Estimated by a model fitted to DFT

{"compound": "I4/mcm CuAl2(110) on P4/mbm Nb3B2(100)", "method": "estimated r²SCAN+rVV10", "ideal work of separation [J/m2]": 3.51}
{"compound": "tetragonal TiAl(001) on cubic ScPd3(111)", "method": "estimated r²SCAN+rVV10", "ideal work of separation [J/m2]": 4.07}
{"compound": "Sr-terminated SrMoO3(001) (cubic perovskite type) covered by Ga(010)", "method": "estimated r²SCAN+rVV10", "remark": "this method has passed no lab check, and failed one on pairs that react", "ideal work of separation [J/m2]": 1.1}
{"compound": "cubic V3Si(100) on hexagonal ZnO(10-10)", "method": "estimated r²SCAN+rVV10", "remark": "this method failed a lab check: work of separation", "ideal work of separation [J/m2]": 2.35}
{"compound": "cubic YIr2(111) on tetragonal Ca4As2O(101)", "method": "estimated r²SCAN+rVV10", "remark": "this method failed a lab check: work of separation", "ideal work of separation [J/m2]": 1.94}
{"compound": "Li(110) on Al-ended LiAlO2(101) (γ-LiAlO2 structure)", "method": "estimated r²SCAN+rVV10", "remark": "this method failed a lab check: a work of adhesion's change between two substrates", "ideal work of separation [J/m2]": 1.98}
{"compound": "cubic TiIr3(110) on cubic SrPd2(111)", "method": "estimated r²SCAN+rVV10", "ideal work of separation [J/m2]": 2.68}
{"compound": "orthorhombic LaRh(010) on hexagonal CdS(10-10)", "method": "estimated r²SCAN+rVV10", "remark": "this method failed a lab check: work of separation", "ideal work of separation [J/m2]": 1.66}
{"compound": "TaB(101) (CrB type) covered by Pt3Sn(111)", "method": "estimated r²SCAN+rVV10", "remark": "this method has passed no lab check, and failed one on pairs that react", "ideal work of separation [J/m2]": 3.9}
{"compound": "cubic Ge(110) on tetragonal SrTiN2(001)", "method": "estimated r²SCAN+rVV10", "ideal work of separation [J/m2]": 0.77}
{"compound": "P4/mbm YB4(001) on I4/mcm Mo5Si3(100)", "method": "estimated r²SCAN+rVV10", "ideal work of separation [J/m2]": 4.34}
{"compound": "orthorhombic Ti6Ge5(010) on monoclinic BiVO4(010)", "method": "estimated r²SCAN+rVV10", "remark": "this method failed a lab check: work of separation", "ideal work of separation [J/m2]": 1.68}